ML-HSE06 predicts that Pt₂HfO₆ (P4₂/mnm) has a high-frequency dielectric constant of 6.22.
ML-r²SCAN+rVV10 gives 2L-ReTe₂ (remark: this method failed a lab check) a work of adhesion of 0.338 J/m2.
ML-r²SCAN+rVV10 gives 2L-Ti₂PSe₂ (remark: this method failed a lab check) a work of adhesion of 0.374 J/m2.
ML-r²SCAN+rVV10 with HSE06 band edges predicts that a monoclinic HfSe₃(101̄)/cubic Rb₂SnCl₆(110) heterostructure, fit 2 has a ΔEv (HfSe₃ relative to Rb₂SnCl₆) of 3.32 eV.
ML-HSE06 gives the (0 0 1) MgAu₂F₈ surface (P2₁/c) (from the bulk band edges) an ionization energy of 10.73 eV.
ML-r²SCAN gives a-Si₀.₇₄Ba₀.₁₅Al₀.₁₁Ox (remark: a learned potential made the glass) a DC dielectric constant of 6.02.
ML-PBEsol gives the (110) surface of Co6Be (C2/c) a specific surface energy of 2.82 J/m2.
ML-PBEsol gives NiTiNH (P4/mmm) a G-modulus of 128 GPa.